| compound | space group | system | functional | remark | result |
|---|---|---|---|---|---|
| ScBI4 | C2/m | - | ML-r2SCAN+rVV10 | - | atomization energy per atom with SOC 3.3 eV atom⁻¹ |
| ferric oxide | No. 167 | oxygen self-interstitial | ML-HSE | further charges may be stable | charge-state transition level (+1/0) under the CBM 2.7 eV |
| Ru6PdP4 | No. 187 | - | ML-r²SCAN | - | K 247 GPa |
| CrGeSbO6 | No. 102 | - | ML-r2SCAN+U | - | elastic tensor component C13 151 GPa |